Estimates only: a machine-learned model predicted what each named method would give, and no value below is a calculation or measurement. Some random noise has been added.

For one Na atom in place of a host Ge atom adjacent to substitutional Sn in Ge, surrogate HSE06 gives the pair binding energy (neutral charge states, negative if unbound) as about 1.3 eV.
Property: pair binding energy; system: interstitial C and substitutional Re on the Ge site side by side in Ge (remark: all defects neutral); surrogate HSE06 value: about 2.6 eV.
For the neutral-pair binding energy (positive when the pair is more stable than its separate neutral parts) of the nearest-neighbour configuration of the Co interstitial and an interstitial B atom in silicon, surrogate HSE06 yields 2.0 eV.
What does surrogate HSE06 give for the association energy (energy released on pairing, with all species neutral) of an extra F atom between lattice sites with one vanadium atom in an interstitial position as its nearest neighbour in SiGe, ordered as zinc blende (the real alloy is random)? 1.1 eV.
Surrogate HSE06 total cluster binding energy for the vacancy-centred P2MgV cluster in Si (remark: all defects neutral): about 6.3 eV.
For a system consisting of the Se-on-Si substitution in the first coordination shell of Sr occupying one Si site in SiGe, ordered as zinc blende (the real alloy is random) (remark: all defects neutral), the surrogate HSE06 pair binding energy is 2.2 eV.
With surrogate HSE06, the neutral-state binding energy for the first-neighbour pair formed by C substituting for Si and an interstitial Co atom in Si (Fd-3m) is 0.5 eV.
Note on interstitial Mn trapped by a vacancy with four Be on neighbouring lattice sites in germanium: trapping energy (energy released when the neutral cluster binds one more neutral interstitial) with surrogate HSE06 is 2.1 eV.
For Cr on the Si sublattice in the first coordination shell of an interstitial Al atom in silicon, we find the surrogate HSE06 defect-pair binding energy (all species neutral, positive for attraction) to be about 3.7 eV.
The full dissociation energy (cost of separating the cluster into a vacancy and individual dopants, all neutral) that surrogate HSE06 assigns to a vacancy with one Sb and two N on neighbouring lattice sites in Si (Fd-3m) is 6.8 eV.
In the case of a single O interstitial directly beside Fe occupying one Ge site in SiGe, ordered as zinc blende (the real alloy is random), the pair binding strength (energy by which the neutral pair lies below its separate neutral constituents) from surrogate HSE06 is about 0.4 eV.
The surrogate HSE06 prediction for the binding energy (separated minus paired, all defects neutral) of the nearest-neighbour pair of vanadium on the Si sublattice and the Ni_i defect in SiGe is 1.0 eV.
The pair stabilization energy (energy saved by combining two neutral defects into a neutral complex) that surrogate HSE06 assigns to a defect pair in SiGe with substitutional Nb on the Si site next to vanadium at a site normally held by Si is about 0.6 eV.
The predicted pairwise binding energy for the Be_Ge substitutional defect as a nearest neighbour of substitutional Sb on the Si site in SiGe, ordered as zinc blende (the real alloy is random) (remark: all defects neutral), using surrogate HSE06, is 2.0 eV.
In the case of the complex formed when N at an interstitial site joins a cluster of two C substituted next to a vacancy in Ge (remark: all defects neutral), the interstitial trapping energy from surrogate HSE06 is 3.9 eV.
Checked the surrogate HSE06 interstitial-to-cluster binding energy for an interstitial Co atom bound to a cluster of three In substituted next to a vacancy in Ge (remark: all defects neutral) and got 1.56 eV.
The surrogate HSE06 data give the complex binding energy (sum of the two neutral formation energies minus that of the neutral pair) for the nearest-neighbour configuration of substitutional Re on the Si site and Zn substituting for Ge in SiGe, ordered as zinc blende (the real alloy is random) as 0.6 eV.
Next is a single Na interstitial trapped by a monovacancy with one Bi substituted in its first shell in Ge, where surrogate HSE06 puts the neutral-interstitial binding energy at 1.4 eV.
